A machine-learned model estimated all of the following values to approximate the stated functional; they are not calculations or measurements. Some random noise has been added.

For the binding energy (neutral pair relative to its separate neutral parts, positive if bound) for a single Li interstitial as a nearest neighbour of Sr on the Al sublattice in α-Al2O3, the ML-estimated HSE06 value is about 6.6 eV.
For a system consisting of B on a host lattice site sitting between the LaGe film and the Si(001) surface (remark: an idealized interface), the ML-estimated r2SCAN interfacial segregation energy (energy at the preferred interface site, taking the semiconductor interior as zero) is about -0.9 eV.
The ML-estimated HSE06 binding energy (neutral pair relative to its separate neutral parts, positive if bound) for the first-neighbour pair formed by a single Al atom replacing Ge and an extra Fe atom between lattice sites in Ge is 1.24 eV.
ML-estimated r2SCAN+rVV10 work of adhesion (energy per area to part the interface into relaxed surfaces, leaving the impurity where the energy is lower) for an interface holding O at 1/4 monolayer coverage between Fe(110) and NiGe(210) (MnP structure) (remark: this method has passed no lab check, and failed one on pairs that react): 1.98 J/m2.
Result for the dopant-decorated vacancy MgIn3V in Si (Fd-3m), ML-estimated HSE06 level, full dissociation energy (cost of separating the cluster into a vacancy and individual dopants, all neutral): about 6.50 eV.
Note that the ML-estimated r2SCAN relaxed adhesion energy (work per area to split the interface, minimized over which surface keeps the impurity) for the In(101)/Al-ended 211 MAX-type Ti2AlN(0001) boundary decorated with H at an areal density of 4.4 nm^-2 (remark: not checked against measurements) is about 0.8 J/m².
For a system consisting of an interstitial Co atom next to the Cl-on-Ge substitution in germanium, the ML-estimated HSE06 neutral complex binding energy is about 1.68 eV.
In the case of the nearest-neighbour configuration of a vacancy left by a missing Ge atom and an extra S atom between lattice sites in SiGe, ordered as zinc blende (the real alloy is random), the neutral complex binding energy from ML-estimated HSE06 is about 3.61 eV.
With ML-estimated r2SCAN, the relaxed film-substrate work of separation for Be(0001) on B-ended NbB2(0001) (aluminium diboride structure) with S at 5.2 atoms per nm² where the two meet (remark: not checked against measurements) is about 0.0 J/m².
This section concerns substitutional Co on the Si site in the first coordination shell of interstitial H in SiGe (F-43m), whose neutral binding energy (referenced to the two isolated neutral defects, positive if pairing is favoured) in ML-estimated HSE06 is 1.98 eV.
Checked the ML-estimated HSE06 neutral-pair binding energy (positive when the pair is more stable than its separate neutral parts) for a pair of adjacent defects in SiGe, ordered as zinc blende (the real alloy is random) comprising substitutional In on the Si site and Pt at an interstitial site and got 1.2 eV.
With exchange and correlation described by ML-estimated HSE06, the neutral complex binding energy for the nearest-neighbour pair of a single F interstitial and one Ru atom in place of a host Ga atom in In0.5Ga0.5As, with In and Ga in alternate (001) planes (the real alloy is mostly random) is about 1.0 eV.
